Estimated by a model fitted to DFT

Crystal	Case	Theory	Result
wurtzite GaN	substitutional Cd on the Ga site in the first coordination shell of a single As atom replacing Ga	ML-predicted HSE06	binding energy at E_F = the valence band's top 0.63 eV
4H-SiC	one B atom in place of a host C atom next to Ni at an interstitial site	estimated HSE06	neutral-state association energy 1.75 eV